LaIn5(IrO3)6 (P-3)
functional: ML-HSE06
predicted bandgap energy: 1.82 eV

tetragonal Ag2AlGaTe4(102) surface (I-4, #82)
functional: ML-r2SCAN+rVV10
surface formation energy: 0.45 J/m2

orthorhombic Cd3Mg2N6Sb2Zn (F222, #22), temperature: 300
functional: ML-r2SCAN+rVV10
lattice contribution to the thermal conductivity at 300 K (directional average, single isotope per element, r2SCAN + BTE): 4.7 W/m·K

non-crystalline nickel-silicon-boron (74 at.% Ni, 4 at.% Si and 22 at.% B)
functional: ML-r²SCAN
remark: a learned potential made the glass; the modulus is about 15% above a fully relaxed glass's
E-modulus: 138 GPa

interface of GaAs with AlP0.6875Sb0.3125 on a (001) Al0.1875Ga0.8125P substrate
functional: ML-HSE06 + spin-orbit coupling
remark: this method failed a lab check
barrier height for electrons going from GaAs to AlP0.6875Sb0.3125: -0.58 eV

Nb(110) on an InGaP2(100) [zincblende (110)] substrate
functional: ML-r2SCAN+rVV10 with HSE06 band edges
remark: this method failed a lab check
Φ_Bn: 0.68 eV

rhombohedral ordered MgBr0.5Cl1.5 (R-3m, #166), Br_i
functional: ML-HSE06
remark: further charges may be stable
acceptor ionization energy (0/-): 3.00 eV

rhombohedral CuP2SbTe6 (R-3, #148), H_i
functional: an ML model of the study of a defect (r2SCAN, against HSE06's band edges)
remark: further charges may be stable
defect formation energy (DFE) with E_F at the center of the band gap, under defect-favoring growth conditions: 1.32 eV

ZrTa3C4 (I4/mmm), (101) surface
functional: ML-RPBE
RPBE adsorption energy of CH3: 0.39 eV

Ge21.6Mg20.7O45.6N12.1 glass
functional: ML-r²SCAN
remark: a learned potential made the glass
predicted band gap (tail states included): 2.84 eV

trigonal BiFe3Sb2Ta3 (P3m1, #156)
functional: ML-r²SCAN
electronic part of the relative permittivity at the r²SCAN level: 21.6

Si20Ti6.7Zr6.7O66.7 glass
functional: ML-r2SCAN+rVV10
remark: a learned potential made the glass
energy of formation: -3.15 eV/atom